triclinic Ba9Th2Mg3Si7N20 (P-1) by ML-DFT (r2SCAN) → mean sound velocity vm 3.28 km s⁻¹
Ca3Ga3CuAs2Ir5 (I-4m2) by ML-DFT (r2SCAN) → mean sound velocity vm 2.29 km s⁻¹
monoclinic AlCrS3 (C2/c) by ML-DFT (r2SCAN) → mean sound velocity vm 4.12 km s⁻¹
Sr2Pd3Mn2 (C2/m) by ML-DFT (r2SCAN) → mean sound velocity vm 2.22 km s⁻¹
rhombohedral ZnFe2Ni5Pt5 (R3m) by ML-DFT (r2SCAN) → mean sound velocity vm 2.74 km s⁻¹
rhombohedral Ca4LaTe5 (R-3m) by ML-r2SCAN+rVV10 → mean sound velocity vm 2.65 km s⁻¹
La4SnPb2 (I-42d) by ML-r2SCAN+rVV10 → mean sound velocity vm 2.04 km s⁻¹
TaNb8Co (P-62m) by ML-DFT (r2SCAN) → mean sound velocity vm 2.59 km s⁻¹
HfTi5Ru4 (P4/mmm) by ML-DFT (r2SCAN) → mean sound velocity vm 3.69 km s⁻¹
cubic SrPt4Al (F-43m) by ML-DFT (r2SCAN) → mean sound velocity vm 2.14 km s⁻¹
La3B2N5 (P21/c) by ML-DFT (r2SCAN) → mean sound velocity vm 3.73 km s⁻¹
monoclinic Ba3TiMo2O9 (C2) by ML-r2SCAN+U → mean sound velocity vm 4.33 km s⁻¹